Please note that all values here are machine-learned estimates of the indicated method's results, not actual calculations or measurements. Some random noise has been added.

If you need the binding energy of the complex (neutral pair from neutral constituents, positive = bound) for P on O's site next to interstitial Al in tetragonal SrTiO3 (I4/mcm), ML-predicted HSE06 gives 3.4 eV.
Result for the Zr-Li pair (Zrᵢ–Liᵢ) in IGZO (P2/m, No. 10, ordered alloy), ML-predicted HSE06 level, pair binding energy (energy released on pairing) for neutral defects: 0.0 eV.
Q: What is the ML-predicted HSE06 binding energy of the complex for neutral defects (positive = bound) for interstitial Pd next to a Ba dopant on a B site in hexagonal BN? A: 4.9 eV.
Estimated association energy (energy released on pairing, with all species neutral) for tellurium on the S sublattice as a nearest neighbour of the fluorine-on-S substitution in single-layer MoS2 (ML-predicted HSE06): 0.5 eV.
In the ML-predicted HSE06 description of the complex formed by a S vacancy and an As-on-Zn substitution in cubic ZnS, the complex binding energy (positive if bound) for neutral pair from neutral constituents is about 2.7 eV.
Checked the ML-predicted HSE06 pairing energy (neutral defects, energy released on pairing) for the Zr_{i}–Nb_{i} pair in hafnon (hafnium orthosilicate) and got 1.3 eV.
Note on the complex formed by the Ru interstitial and a Bi-for-S substitution in tungstenite (tungsten disulphide) (P6<sub>3</sub>/mmc): binding energy (positive if they attract) (between neutral defects) with ML-predicted HSE06 is about 1.10 eV.
The table lists the ML-predicted HSE06 Eb (positive if bound) for neutral defects for Pt on Si's site next to interstitial Al in Si2N2O (Cmc21) as 9.2 eV.
ML-predicted HSE06 | Al on In's site next to interstitial H in zinc-blende InP (F-43m) | E_bind for neutral defects (positive if bound) | about 0.4 eV
ML-predicted HSE06 puts the pair binding energy for neutral defects (isolated defects minus complex) for a defect pair of Cu incorporated on the Al sublattice and Ru incorporated on the Al sublattice (CuAl–RuAl) in theta-alumina at 0.80 eV.
For the Na–P complex (Naᵢ–P_Zn) in zinc oxide, ML-predicted HSE06 gives the pairing energy (energy released on pairing) for neutral defects as about 0.70 eV.
For a pair made of sulfur on the phosphorus site and iron on the indium site in InP, the ML-predicted HSE06 pairing energy (neutral defects, energy cost of separating the pair) is about 0.3 eV.
Within the ML-predicted HSE06 approximation, the association energy for neutral pair from neutral constituents (energy cost of separating the pair) for interstitial F next to interstitial Nb in MgO (Fm-3m) takes the value 6.1 eV.
